Estimates from a network trained on simulations:

Task: estimate the ML-r²SCAN+rVV10 result for Be3Ag2Hg2TeBr10 (space group Cmc21).
Answer: conduction-band effective mass 0.46 m₀

Task: estimate the ML-r²SCAN with HSE06's shift result for Zr0.76La0.24O1.02N0.57 glass (remark: a learned potential made the glass; this method failed a lab check).
Answer: estimated band gap energy by the Tauc method 3.25 eV

Task: estimate the ML-r²SCAN+rVV10 result for bilayer CuInP2Se6 (remark: this method failed a lab check).
Answer: ideal work of separation 0.277 J m-2

Q: What does ML-HSE06 give for a (1 0 0) slab of Al1 As3 Si1 (space group No. 62) (from the bulk band edges)?
A: The IP is 5.21 eV.

Q: What does ML-HSE06 with spin–orbit coupling give for Si0.46875Ge0.53125/Si0.21875Ge0.75Sn0.03125 on Si0.75Ge0.25(001) (remark: this method failed a lab check)?
A: The conduction band offset ΔEc (positive if lower in Si0.46875Ge0.53125) is 0.08 eV.

Task: estimate the ML-r2SCAN result for Ca1 Cu1 Ge1 (space group No. 12).
Answer: formation energy per atom -0.49 eV per atom

Task: estimate the ML-r2SCAN result for Mg4Al2Te7 (space group P21) (temperature: 300).
Answer: directionally averaged lattice thermal conductivity κl at 300 K for a monoisotopic composition (Peierls–Boltzmann equation, r2SCAN) 3.6 W m-1 K-1

Task: estimate the ML-r²SCAN+rVV10 with HSE06 band edges result for Li(110) on LaOBr(001) (matlockite structure).
Answer: electron Schottky barrier 0.51 eV